Machine-learning estimates, not calculations

With ML-estimated r2SCAN+rVV10, we obtain for a LaNi₂ (111)/hexagonal BN (0001) stack (remark: this method failed a lab check: work of separation) an ideal work of separation (W_sep) of 0.7 J/m2.

With ML-estimated r2SCAN+rVV10, we obtain for an Ag (110)/ZnSnP₂ (110) stack (remark: this method failed a lab check: work of separation) an ideal work of separation (W_sep) of 1.5 J/m2.

With ML-estimated r2SCAN+rVV10, we obtain for a ScSe (100)/Pd₁₃Te₃ (100) stack an ideal work of separation (W_sep) of 2.3 J/m2.

Calculations on a FePt (001)/AgCuS (110) stack with ML-estimated r2SCAN+rVV10 (remark: this method failed a lab check: work of separation) yield an ideal work of separation (W_sep) of 2.4 J/m2.

With ML-estimated r2SCAN+rVV10, we obtain for a ZnSnF₆ (11-20)/TiO₂ (100) [P4₂/mnm] stack an ideal work of separation (W_sep) of 1.1 J/m2.

With ML-estimated r2SCAN+rVV10, we obtain for a Li (110)/Ni₃Se₂ (10-11) stack an ideal work of separation (W_sep) of 1.8 J/m2.

With ML-estimated r2SCAN+rVV10, we obtain for a HfRu (100)/CoSi (111) stack an ideal work of separation (W_sep) of 5 J/m2.

Calculations on P6/mmm CoSn(0001) on P-3m1 SrMg2As2(0001) with ML-estimated r2SCAN+rVV10 (remark: this method failed a lab check: work of separation) yield an ideal work of separation (W_sep) of 1.4 J/m2.

With ML-estimated r2SCAN+rVV10, we obtain for P4/nmm HfSiS(001) on Fm-3m Cu(110) an ideal work of separation (W_sep) of 1.4 J/m2.

Calculations on I-42m Zr3GeO8(001) on Cmc21 Bi2GeO5(100) with ML-estimated r2SCAN+rVV10 yield an ideal work of separation (W_sep) of 1.5 J/m2.

Calculations on a BaCu₂Se₂ (101)/GaGeTe (0001) stack with ML-estimated r2SCAN+rVV10 yield an ideal work of separation (W_sep) of 0.3 J/m2.

Calculations on a Zr₅Te₄ (110)/RbLuS₂ (10-11) stack with ML-estimated r2SCAN+rVV10 (remark: this method failed a lab check: work of separation) yield an ideal work of separation (W_sep) of 1 J/m2.

Calculations on Pa-3 MgTe2(100) on Pnnm RuSb2(101) with ML-estimated r2SCAN+rVV10 yield an ideal work of separation (W_sep) of 1.1 J/m2.

Calculations on Cmcm SrSn(010) on Pm-3m YbIn(111) with ML-estimated r2SCAN+rVV10 yield an ideal work of separation (W_sep) of 1.2 J/m2.

Calculations on a TiGa₃ (112)/rhombohedral Ga₂O₃ (01-12) stack with ML-estimated r2SCAN+rVV10 (remark: this method failed a lab check: work of separation) yield an ideal work of separation (W_sep) of 1.9 J/m2.

With ML-estimated r2SCAN+rVV10, we obtain for a ZrSi (010)/WC (10-10) stack an ideal work of separation (W_sep) of 3.8 J/m2.

Calculations on P21/m TaSe3(001) on P63/mmc VP(10-10) with ML-estimated r2SCAN+rVV10 yield an ideal work of separation (W_sep) of 0.6 J/m2.

Calculations on a hexagonal CdSe (0001)A/WSe₂ (0001) stack with ML-estimated r2SCAN+rVV10 yield an ideal work of separation (W_sep) of 0.2 J/m2.

Calculations on a Ru (10-10)/Sn (100) stack with ML-estimated r2SCAN+rVV10 yield an ideal work of separation (W_sep) of 3.5 J/m2.

With ML-estimated r2SCAN+rVV10, we obtain for In (101) on top of TaN-terminated TaN (0001) (ε-TaN structure) (remark: this method has passed no lab check, and failed one on pairs that react) a separation work of 1.2 J/m2.

Calculations on Cmcm NiB(111) on Pbcn W2C(111) with ML-estimated r2SCAN+rVV10 yield an ideal work of separation (W_sep) of 4.1 J/m2.

With ML-estimated r2SCAN+rVV10, we obtain for I41/amd YSi2(103) on I-42m Ag2ZnSnS4(001) (remark: this method failed a lab check: work of separation) an ideal work of separation (W_sep) of 0.9 J/m2.

Calculations on Pb (111) on top of Ti-terminated CaTiO₃ (010) (orthorhombic perovskite type) with ML-estimated r2SCAN+rVV10 (remark: this method failed a lab check: a work of adhesion's change between two substrates) yield a separation work of 0.5 J/m2.

Calculations on a Ni₃N (10-11)/WSi₂ (101) stack with ML-estimated r2SCAN+rVV10 yield an ideal work of separation (W_sep) of 5.2 J/m2.

With ML-estimated r2SCAN+rVV10, we obtain for a RhSi (110)/BaPd (010) stack an ideal work of separation (W_sep) of 1.9 J/m2.

Calculations on a PdSb₂ (111)/hexagonal C (0001) stack with ML-estimated r2SCAN+rVV10 yield an ideal work of separation (W_sep) of 0.6 J/m2.

Calculations on a Zr (0001)/AlF₃ (0001) stack with ML-estimated r2SCAN+rVV10 (remark: this method failed a lab check: work of separation) yield an ideal work of separation (W_sep) of 1.6 J/m2.

Calculations on a Hf₃Te₂ (001)/TaSb₂ (10-1) stack with ML-estimated r2SCAN+rVV10 yield an ideal work of separation (W_sep) of 0.4 J/m2.

Calculations on a Hf₂Si (001)/TaRu (101) stack with ML-estimated r2SCAN+rVV10 yield an ideal work of separation (W_sep) of 4.2 J/m2.

Calculations on Pm-3m ScRh3(100) on I-4 Cu2ZnSnSe4(001) with ML-estimated r2SCAN+rVV10 (remark: this method failed a lab check: work of separation) yield an ideal work of separation (W_sep) of 2.7 J/m2.

With ML-estimated r2SCAN+rVV10, we obtain for a NiSb (0001)/RbSmO₂ (10-11) stack (remark: this method failed a lab check: work of separation) an ideal work of separation (W_sep) of 1 J/m2.

Calculations on a Pt (110)/LiAlGe (110) stack with ML-estimated r2SCAN+rVV10 (remark: this method failed a lab check: work of separation) yield an ideal work of separation (W_sep) of 3.9 J/m2.